HfVRuCo (F-43m) / ML-DFT-r2SCAN / reflectivity at the dip wavelength: 50.0 %
CaZn$_{2}$Pd$_{9}$ intermetallic (P4/mmm) / ML-DFT-r2SCAN / reflectivity at the dip wavelength: 52.5 %
Sr$_{2}$Ca$_{9}$Y$_{3}$In$_{6}$ intermetallic (C2/m) / ML-DFT-r2SCAN / reflectivity at the dip wavelength: 46.8 %
Th$_{2}$CuAgRhSe$_{7}$ (P2$_{1}$/m) / ML-DFT-r2SCAN / reflectivity at the dip wavelength: 33.3 %
titanium ruthenium telluride Ti$_{3}$RuTe$_{6}$ (R3) / ML-DFT-r2SCAN / reflectivity at the dip wavelength: 38.8 %
Ca$_{2}$InSn intermetallic (Pna2$_{1}$) / ML-DFT-r2SCAN / reflectivity at the dip wavelength: 46.6 %
Ni$_{3}$MgCu$_{2}$ intermetallic (Immm) / ML-DFT-r2SCAN / reflectivity at the dip wavelength: 48.7 %
Sn$_{3}$MgIn intermetallic (Cmcm) / ML-DFT-r2SCAN / reflectivity at the dip wavelength: 71.9 %